ML estimates for real and hypothetical materials

ML-r2SCAN+rVV10 with HSE06 band edges gives Ga(010) on CaMoO4(001) (scheelite structure) an electron barrier of 0.53 eV.

ML-r2SCAN+rVV10 with HSE06 band edges predicts that SrO-terminated SrTiO₃(001) covered by W(110) has an electron barrier of 0.05 eV.

ML-r2SCAN+rVV10 with HSE06 band edges predicts that BaO-terminated BaSnO₃(001) covered by Co(0001) has an electron barrier of -0.41 eV.

ML-r2SCAN+rVV10 with HSE06 band edges gives YAlO₃(001) covered by RuAl(110) an electron barrier of 3.47 eV.